Within ML-DFT-r2SCAN, SrNi3Ir2 [Cmcm, no. 63] is found to have a magnetisation of 0.195 T. Na2P3 [Fmmm, no. 69] was studied in ML-r2SCAN+rVV10, where its highest phonon frequency equals 518 cm-1.